Surrogate-model predictions

zinc blende AlAs, Mn_Al–Fᵢ
functional: ML-predicted HSE06
E_bind for (Mn_Al–Fᵢ)⁺¹ from Mn_Al⁰ + Fᵢ⁺¹ (positive means attraction): 0.39 eV

4H-SiC, As_C–Ti_Si
functional: ML-estimated HSE06
E_bind for neutral pair from neutral constituents (positive means attraction): 1.26 eV

monoclinic HfO₂, N_O–Re_Hf
functional: ML-estimated HSE06
E_bind for neutral pair from neutral constituents (positive means attraction): 2.88 eV

wurtzite AlN (P63mc), Br on N's site next to Fe on Al's site
functional: ML-predicted HSE06
E_bind for (Br_N–Fe_Al)⁺² from Br_N⁺² + Fe_Al⁰ (positive means attraction): 0.28 eV

rhombohedral LaAlO₃ (R3̄c), Li_La–Nb_Al
functional: ML-predicted HSE06
remark: shallow levels aren't counted
(−1/0) acceptor level above the valence band: 4.11 eV

A-type La₂O₃, P_La–Cᵢ
functional: estimated HSE06
E_bind for n-type limit, EF = Ec (positive means attraction): 1.08 eV

low quartz (SiO₂), Liᵢ–Oᵢ
functional: ML-HSE06
E_bind for (Liᵢ–Oᵢ)⁻¹ from Liᵢ⁺¹ + Oᵢ⁻² (positive means attraction): 3.05 eV

zircon-type HfSiO₄ (I4₁/amd), Sᵢ migration, neutral
functional: estimated HSE06
migration barrier: 0.62 eV